Estimates, from a fitted model

For each compound: ML-estimated band gap [eV]; ML-estimated enthalpy of formation [eV/atom]; ML-estimated Debye temperature Θ_D [K]
IrRb$_4$O$_4$: 1.07 -1.39 193
AgRb$_2$Cl$_2$I: 3.54 -1.56 141
LaLiRb$_2$Br$_6$: 5.56 -2.13 147
Cu$_3$NbS$_{3.32}$Se$_{0.68}$: 2.44 -0.69 286
Hg$_4$Ag$_2$PSe$_4$I$_5$: 1.95 -0.27 108
Mg$_{0.18}$B$_{1.82}$O$_3$: 7.40 -2.74 718
Zn$_2$BeAs$_2$: 1.11 -0.28 324
potassium triborate (KB$_3$O$_5$): 6.86 -2.66 451
Ce0.9Ti0.1O2: 3.12 -3.74 453
Sr$_{0.6}$Eu$_{0.4}$HCl: 2.41 -1.82 273
YK$_3$Te$_3$: 2.23 -1.38 154
Zn$_{12}$Gd$_3$CeP$_{12}$: 0.59 -0.74 336
SnK$_4$Te$_4$: 1.64 -0.97 133
DyCsGeS$_4$ (#19): 3.20 -1.49 199
Zn0.36Cd2.64P2: 0.80 -0.22 233
Ni$_{0.3}$Fe$_{0.7}$AsTe: 0.28 -0.25 335
Sr$_3$Sb$_{1.03}$Bi$_{0.97}$: 0.76 -1.08 192
BiI$_{0.05}$Br$_{0.95}$: 0.30 -0.50 107
Hf$_{0.1}$Ti$_{0.9}$S$_2$ (#164): 0.78 -1.48 317
FeLiS2: 1.19 -0.92 294
In2TiS5: 1.35 -0.99 290
Sn$_2$W$_{0.25}$Te$_{0.75}$O$_5$: 3.04 -1.68 301
MgAu2O4: 2.18 -1.01 343
Hg$_{0.92}$Cd$_{0.08}$Se: 0.58 -0.26 148